Predictions of a model fitted to DFT for possibly hypothetical materials:

compound & symmetry & system & functional & E$_f$ [eV] \\
\hline
Ta3S & I-42m & neutral S vacancy, S-rich & ML-r²SCAN & 3.27 \\
Sc-Zr-Ni-Pt compound Sc$_2$Zr$_2$Ni$_2$Pt$_3$ & I4/mmm & neutral Ni monovacancy (V$_\text{Ni}$), nickel-rich environment & ML-r²SCAN & 0.90 \\
Ca-Mo-Rh compound Ca$_3$MoRh$_8$ & R3m & neutral Ca monovacancy (V$_\text{Ca}$), calcium-rich environment & ML-r²SCAN & 2.89 \\
Mo$_3$S$_4$ (molybdenum sulfide) & P6$_3$/m & neutral S monovacancy (V$_\text{S}$), sulfur-rich environment & ML-r²SCAN & 2.90 \\